Machine-learning estimates, not calculations

- Pm-3m LuPd(100)/P-31m CdAs<sub>2</sub>O<sub>6</sub>(10-10) interface: surrogate r2SCAN+rVV10 (remark: this method failed a lab check: work of separation) work per unit area to separate the interface into two free surfaces 5.64 J/m^2